ML-DFT (r2SCAN) predicts that Cs2Mo2O7 (P-1) has an E_coh per atom of 5.20 eV atom⁻¹. ML-DFT (r2SCAN) predicts that CrPd11Ru2Pt24 (P4/mmm) has an E_coh per atom of 5.27 eV atom⁻¹.